Approximate values from a learned model for real and hypothetical materials

## Rb3Nb2Br9 (10-12) surface (P63/mmc, No. 194), from the bulk band edges
ML-r2SCAN+rVV10 results
E_vac − E_VBM: 4.78 eV

## InAl3N4 (201) surface (P21, No. 4), from the bulk band edges
ML-r2SCAN meta-GGA results
E_vac − E_VBM: 5.91 eV

## MnAl6Si4O19 (P21/m), (103) surface, from the bulk band edges
ML-r2SCAN+U results
E_vac − E_VBM: 8.04 eV

## SrTe2 (100) surface (I4/mcm, No. 140), from the bulk band edges
ML-HSE06 hybrid DFT results
E_vac − E_VBM: 4.29 eV

## Sr4HfTiO8 (110) surface (Cmmm, No. 65), from the bulk band edges
ML-HSE06 hybrid DFT results
E_vac − E_VBM: 5.31 eV

## Cd2Te2As3P (C2), (100) surface, from the bulk band edges
ML-r2SCAN+rVV10 results
E_vac − E_VBM: 5.06 eV

## EuSiS3 (001) surface (C2/m, No. 12), from the bulk band edges
ML-HSE06 hybrid DFT results
E_vac − E_VBM: 5.10 eV

## K2Fe4O7 (10-12) surface (P-31m, No. 162), from the bulk band edges
ML-HSE06 hybrid DFT results
E_vac − E_VBM: 5.54 eV

## C6H8DyO4 (010) surface (C2/c, No. 15), from the bulk band edges
ML-HSE06 hybrid DFT results
remark: 4f levels left out
E_vac − E_VBM: 7.20 eV

## Lu2AgO3(OH) (P21/m, No. 11), (100)-oriented surface, from the bulk band edges
ML-HSE06 hybrid DFT results
E_vac − E_VBM: 5.54 eV

## La2SnS5 (203) surface (Pnma, No. 62), from the bulk band edges
ML-r2SCAN meta-GGA results
E_vac − E_VBM: 5.36 eV

## Ti3CeO8 (010) surface (Immm, No. 71), from the bulk band edges
ML-HSE06 hybrid DFT results
E_vac − E_VBM: 8.15 eV

## La4N2Se2O (P1), (112) surface, from the bulk band edges
ML-r2SCAN meta-GGA results
E_vac − E_VBM: 4.06 eV

## ZnAuF4 (100) surface (P-1, No. 2), from the bulk band edges
ML-r2SCAN meta-GGA results
E_vac − E_VBM: 7.63 eV

## Ca2GeO4 (Pnma), (100) surface, from the bulk band edges
ML-HSE06 hybrid DFT results
E_vac − E_VBM: 5.56 eV

## K2Nb3S5Br7 (C2/c), (100) surface, from the bulk band edges
ML-r2SCAN meta-GGA results
E_vac − E_VBM: 5.86 eV

## NaI2 (P-3m1), (10-13) surface, from the bulk band edges
ML-r2SCAN+U+rVV10 results
E_vac − E_VBM: 6.38 eV

## C7H12Li2O11Y (011) surface (P-1, No. 2), from the bulk band edges
ML-r2SCAN+rVV10 results
E_vac − E_VBM: 6.55 eV

## InGaSbP (11-1) surface (P2, No. 3), from the bulk band edges
ML-HSE06 hybrid DFT results
E_vac − E_VBM: 4.98 eV

## TlSbB2O6 (201) surface (Cc, No. 9), from the bulk band edges
ML-r2SCAN meta-GGA results
E_vac − E_VBM: 7.15 eV

## In2GeSe (110) surface (I-42d, No. 122), from the bulk band edges
ML-r2SCAN+rVV10 results
E_vac − E_VBM: 5.01 eV

## RbGeCl3 (rubidium germanium chloride) (P21/m, No. 11), (011)-oriented surface, from the bulk band edges
ML-HSE06 hybrid DFT results
E_vac − E_VBM: 6.59 eV

## SiP2O7 (silicon pyrophosphate) (Pa-3, No. 205), (210)-oriented surface, from the bulk band edges
ML-HSE06 hybrid DFT results
E_vac − E_VBM: 11.14 eV

## MgIn4P4Se (11-20) surface (R3m, No. 160), from the bulk band edges
ML-HSE06 hybrid DFT results
E_vac − E_VBM: 5.63 eV